Compound; Symmetry; Case; Theory; Remark; Result
ScPd/AlGaN₂(000-1) interface; -; -; ML-r²SCAN with HSE06 band edges; this method failed a lab check; n-type Schottky barrier height 1.52 eV
Pnma PrScO3(101) on Pm-3m KMgF3(100); -; -; ML-r²SCAN+rVV10 with HSE06 band edges; 4f levels left out; valence band offset ΔE_v (positive if lower in the substrate) 3.37 eV
amorphous In17Ga39Te44; -; -; ML-r²SCAN+rVV10; a learned potential made the glass; Young's modulus of elasticity 38.4 GPa
TlBa3GaO6; Pba2; (111) surface; ML-r2SCAN; -; ionization energy 4.08 eV
V3Pd on InGaAs2(001); -; -; ML-r2SCAN; -; interfacial energy γ 0.51 J m-2
gallium oxide (Ga₂O₃); R-3c, rhombohedral; (10-14) facet; ML-r2SCAN; -; surface energy σ 1.50 J m-2
copper pyrovanadate (Cu₂V₂O₇); C2/c, monoclinic; (11-1) facet, from the bulk band edges; ML-r2SCAN; -; ionization energy 7.17 eV
Ni(111)/ML WSe₂ junction; -; -; ML-r²SCAN+rVV10; -; unrelaxed separation energy per unit area 1.07 J m-2